# A fitted model's guesses

* Cr3Sr5F19 in P1, triclinic, (2-10) facet, from the bulk band edges: ML-HSE ionization potential 8.3 eV
* RbSB·4H2O in P21/c, (100) surface, from the bulk band edges: ML-r2SCAN+rVV10 ionization potential 5.7 eV
* Ba3Sn6O12La2 in P-3, trigonal, (0001) facet, from the bulk band edges: ML-HSE ionization potential 4.6 eV
* LiBiSiS4 in P4/nbm, (221) surface, from the bulk band edges: ML-HSE ionization potential 6.4 eV
* SrV2O6 in Pa-3, cubic, (100) facet, from the bulk band edges: ML-HSE ionization potential 9.4 eV
* RhSiTe in P21/c, (010) surface, from the bulk band edges: ML-r²SCAN ionization potential 5.4 eV
* TaSmNaKO5 in P4/nmm, tetragonal, (100) facet, from the bulk band edges: ML-r²SCAN (remark: 4f levels left out) ionization potential 4.2 eV
* MnFeSbO6 in P-1, triclinic, (001) facet, from the bulk band edges: ML-HSE ionization potential 8.2 eV
* Ca2PO3N in Pnma, orthorhombic, (010) facet, from the bulk band edges: ML-HSE ionization potential 6.1 eV
* Bi4Y2O9 in P-1, triclinic, (10-1) facet, from the bulk band edges: ML-r²SCAN ionization potential 4.8 eV
* Mo3Al2O12 in R-3c, rhombohedral, (10-10) facet, from the bulk band edges: ML-r²SCAN ionization potential 9.9 eV
* Ag3Al4NaTe4Se4 in P4_2/mmc, tetragonal, (102) facet, from the bulk band edges: ML-HSE ionization potential 5.6 eV
* K2CsAs in Fm-3m, cubic, (110) facet, from the bulk band edges: ML-HSE ionization potential 2.4 eV
* chalcopyrite BeGeAs2, (001) facet, from the bulk band edges: ML-HSE ionization potential 5.4 eV
* CaSTe4 in Cmcm, orthorhombic, (100) facet, from the bulk band edges: ML-r²SCAN ionization potential 5.0 eV
* ZnTeO4 in P2/c, (010) surface, from the bulk band edges: ML-HSE ionization potential 8.9 eV
* TiO5Se in Pnma, orthorhombic, (100) facet, from the bulk band edges: ML-r²SCAN ionization potential 8.9 eV
* Nb2Ca2O7 in P6_3/mcm, hexagonal, (11-20) facet, from the bulk band edges: ML-HSE ionization potential 7.4 eV
* TaInO4 in Pbcn, orthorhombic, (110) facet, from the bulk band edges: ML-r²SCAN ionization potential 7.5 eV
* GaAsTe in Pnma, (101) surface, from the bulk band edges: ML-HSE ionization potential 5.1 eV
* Be2Cd3O5 in Cmcm, orthorhombic, (001) facet, from the bulk band edges: ML-r²SCAN ionization potential 5.4 eV
* BeNa3H5 in I4/mcm, tetragonal, (100) facet, from the bulk band edges: ML-HSE ionization potential 4.7 eV
* VPaPb2O6 in P2_1/c, monoclinic, (30-2) facet, from the bulk band edges: ML-r²SCAN ionization potential 4.3 eV
* AlTaO4 in I4_1/amd, tetragonal, (100) facet, from the bulk band edges: ML-r²SCAN ionization potential 8.0 eV
* NiMgO2 in I4_1/amd, tetragonal, (101) facet, from the bulk band edges: ML-HSE ionization potential 5.9 eV
* GaLi3P2 in Ibam, orthorhombic, (110) facet, from the bulk band edges: ML-r²SCAN ionization potential 3.6 eV
* GeO2 in P42/mnm, (101) surface, from the bulk band edges: ML-r²SCAN ionization potential 8.1 eV
* Tl2Li2GeO4 in P-1, (001) surface, from the bulk band edges: ML-HSE ionization potential 5.2 eV
* scheelite-type ThGeO4, (110) facet, from the bulk band edges: ML-HSE ionization potential 8.1 eV
* BiMgBaH in P3m1, trigonal, (10-12) facet, from the bulk band edges: ML-r²SCAN ionization potential 4.1 eV
* Ca4As2S in I-42d, tetragonal, (100) facet, from the bulk band edges: ML-r2SCAN+rVV10 ionization potential 3.9 eV
* RbNa2Rh2I3Cl6 in Cm, (010) surface, from the bulk band edges: ML-r2SCAN+rVV10 ionization potential 6.2 eV